Crystal & Symmetry & Method & Result \\
\hline
Ni6Pd7Al16 & Fm-3m, cubic & ML-r2SCAN & visible light transmittance of a 10 nm film 33.4 % \\
SrFeZn2Ga & P4/mmm, tetragonal & ML-r2SCAN & wavelength of the reflectance dip 525 nm \\
Hf8TiAl8Pt8Au7 & P-4m2, tetragonal & ML-r2SCAN & hydrostatic bulk modulus 173 GPa \\
Ca2PuInAu2 & R-3m, rhombohedral & ML-r2SCAN & intensity reflection coefficient at 633 nm 59.6 % \\